Output of a DFT surrogate (not first-principles results).

[ML-DFT (r2SCAN)] monoclinic AgP3O8 (No. 12), neutral silver vacancy, Ag-rich chemical potentials: ΔE_f = 1.3 eV